Crystal & Space group & Case & Theory & γ$_{surf}$ [J/m²] \\
\hline
NaScSnO4 & Pmc21 & (110) surface & ML-r²SCAN+rVV10 & 1.41 \\
AlYTe$_{2}$S(010) slab & No. 2 & - & ML-DFT-r2SCAN & 0.20 \\
Mg-Cu-La compound MgCu$_{2}$La & No. 225 & (110)-oriented surface & ML-DFT-r2SCAN & 0.87 \\
rhodium selenide Rh$_{3}$Se$_{8}$ & No. 148 & (10$\bar{1}$1)-oriented surface & ML-r²SCAN+rVV10 & 0.89 \\
potassium osmate (K$_{2}$OsO$_{4}$) & No. 12 & (110)-oriented surface & ML-DFT-r2SCAN & 0.24 \\
DySbSe(211) slab & No. 62 & - & ML-DFT-r2SCAN & 0.66 \\
Y$_{11}$B$_{20}$SbO$_{48}$(110) slab & No. 22 & - & ML-DFT-r2SCAN & 1.10 \\
SrS3 & Aea2 & (010) surface & ML-r²SCAN+rVV10 & 0.44 \\